{"formula": "AlTi4N3(0001) (P63/mmc) on an YF3(111) (Pnma) substrate", "xc": "ML-r2SCAN+rVV10 with HSE06 band edges", "remark": "this method failed a lab check", "n-type Schottky barrier height [eV]": 2.9}